{"formula": "La(001) on a ZrO₂(210) (polar orthorhombic hafnia structure) substrate", "xc": "ML-r2SCAN+rVV10", "remark": "this method failed a lab check", "work of separation W_sep [J m-2]": 1.73}
{"formula": "Ag₄Pd₂Ba₃", "sg": "C2/m", "xc": "ML-r2SCAN", "estimated E_gap [eV]": 0.00}
{"formula": "As3O3(NbO4)2", "sg": "P21/c", "xc": "ML-r2SCAN+U", "effective mass (holes) [m_e]": 6.4}
{"formula": "TiYLuBaO₆", "sg": "Pm", "xc": "ML-r2SCAN", "remark": "without LO-TO splitting", "highest-frequency Γ mode without LO–TO splitting [cm⁻¹]": 734}
{"formula": "(001)-oriented Al₂GeO₅ surface", "sg": "Pnma", "case": "from the bulk band edges", "xc": "ML-r2SCAN", "E_vac − E_VBM [eV]": 8.94}
{"formula": "CdZn₇Mg₄Ca₃GeSe₁₆", "sg": "Pna2₁", "xc": "ML-r2SCAN", "G-modulus [GPa]": 20.6}
{"formula": "amorphous Al87Y13 oxynitride with 21% N", "xc": "ML-r2SCAN", "remark": "a learned potential made the glass", "ε_s": 10.4}
{"formula": "HfZr4N", "sg": "C2/c", "case": "(11-3) surface", "xc": "ML-r2SCAN", "work function Φ [eV]": 3.37}